These calculated values have been blurred a little, so none is exact

Crystal; Symmetry; Case; Method; Remark; Result
4H-SiC; P63mc; O on C's site next to Sc on Si's site; approximate HSE06; -; binding energy of the complex (neutral defects, positive if bound) 4 eV
monoclinic HfO2; P21/c; C on O's site next to Y on Hf's site; approximate HSE06; -; binding energy of the complex (C(O)⁴⁺ + Y(Hf)¹⁻ -> (C(O)-Y(Hf))³⁺, positive if bound) 0.86 eV
Si; -; boron-antimony pair (B(Si)–Sb(Si)); approximate HSE06; -; binding energy of the complex (Fermi energy at mid-gap, positive if bound) 0.31 eV
α-Al₂O₃; -; germanium-hydrogen pair (Ge(Al)–Hᵢ); approximate HSE06; -; binding energy of the complex (Ge(Al)¹⁻ + Hᵢ¹⁻ -> (Ge(Al)-Hᵢ)²⁻, positive if bound) 1.19 eV
beta-Ga₂O₃; C2/m, monoclinic; chlorine-hafnium pair (Cl(O)–Hf(Ga)); approximate HSE06; -; binding energy of the complex (neutral defects, positive if bound) -0.88 eV
wurtzite AlN; P63mc; Ge on Al's site next to O on N's site; approximate HSE06; -; binding energy of the complex (neutral defects, positive if bound) 3.4 eV
GaAs; -; tellurium-vacancy pair (Te(As)–Va(As)); approximate HSE06; "Te_As–v_As can rearrange into a lower defect; v_As can rearrange into a lower defect"; binding energy of the complex (Te(As)¹⁺ + Va(As)¹⁺ -> (Te(As)-Va(As))²⁺, positive if bound) 0.04 eV
monoclinic ZrO₂; P2₁/c, monoclinic; fluorine-niobium pair (F(O)–Nb(Zr)); approximate HSE06; -; binding energy of the complex (Fermi energy at mid-gap, positive if bound) -0.09 eV